These calculated values have been blurred a little, so none is exact.

The predicted relative energy (Si site in bulk-like Si0.5Ge0.5 vs. main interface site) for B incorporated on Ge or Si sites at the boundary between the Si0.5Ge0.5 layer and the underlying Si(111) (at a coverage of 1.95 × 10¹⁴ atoms cm⁻²) (remark: the alloy is an ordered stand-in), using approximate r2SCAN meta-GGA, is 0.0 eV.
We consider Na migration by the interstitial mechanism in SiC (F-43m, 3C, charge +1), for which the approximate HSE06 hybrid DFT migration barrier in all three dimensions is about 1.94 eV.
In this work, the work of separation for P63/mmc AuSn(0001) on I4/mmm Hf3Te2(001) at the approximate r2SCAN+rVV10 level is 0.12 J m-2.
Approximate HSE06 hybrid DFT (2-/1-) level's depth below the conduction band minimum for C on O's site in α-Al2O3 (R-3c): 3.24 eV.
Modelling Ga replacing Al or In at the interface of In0.5Al0.5As grown on InP(001) (at a coverage of 1.43 × 10¹⁴ atoms cm⁻²) with approximate HSE06 hybrid DFT, one finds that the E(solute at interface) − E(solute in bulk InP) is -0.07 eV.
Approximate HSE06 hybrid DFT puts the E(solute at interface) − E(solute in bulk In0.5Al0.5As) for an interstitial copper atom at the interface of In0.5Al0.5As grown on (001)-oriented InP (at a coverage of 1.43 × 10¹⁴ atoms cm⁻²) at about 0.15 eV.
Modelling the O_C–O_i center in 4H-CSi with approximate HSE06 hybrid DFT, one finds that the (0/2+) level's depth below the conduction band minimum is about 3.13 eV.
For the Ge_Al–V_N center in wurtzite AlN (P63mc, No. 186), we find the approximate r2SCAN meta-GGA (2-/0) level relative to the valence band maximum to be 4.39 eV.
The table lists the approximate HSE06 hybrid DFT metastable (2+/3+) level's depth below the conduction band minimum for the Cl_Se–V_Se center in zinc-blende SeZn (F-43m, No. 216) as about 1.58 eV.
According to approximate HSE06 hybrid DFT, the pair binding energy (positive if bound) for EF at the VBM for the C_N–Fe_Ga center in wurtzite GaN (remark: C_N–Fe_Ga(+3) has rearranged away from the named sites; the host may rearrange around C_N(+3)) equals 1.8 eV.
Going by approximate HSE06 hybrid DFT, the pair binding energy (positive if bound) for neutral pair from neutral constituents for the Ge_Y–H_i center in cubic O3Y2 should be 3.0 eV.
This section concerns Cu migration by the vacancy mechanism in Rh (Fm-3m, fcc, on Rh's site, paired with a vacancy of Rh), whose vacancy formation energy in approximate r2SCAN meta-GGA is 1.73 eV.
For 1L-molybdenum disulfide/1L-tungsten disulfide (remark: this method failed a lab check: barrier for holes), the barrier height for holes going from WS2 to MoS2 at the approximate r2SCAN+rVV10 with HSE06 band edges level of theory is about 0.66 eV.
The [0 0 1] migration barrier for Ge migration by the interstitial mechanism in TiO2 (P42/mnm, rutile, charge +4) (remark: The test that the top is a first-order saddle didn't settle), according to approximate r2SCAN meta-GGA, is about 0.1 eV.
Approximate r2SCAN meta-GGA | the Bi_Si–C_Si center in diamond cubic Si | energy of the lowest-lying structure found with net charge +1 and pair distance 4.52 Å, referenced to the closest pair | about 0.31 eV
[approximate r2SCAN+rVV10 with HSE06 band edges] The barrier height for electrons going from HfSeS to SnS for SnS on HfSeS is 1.38 eV.
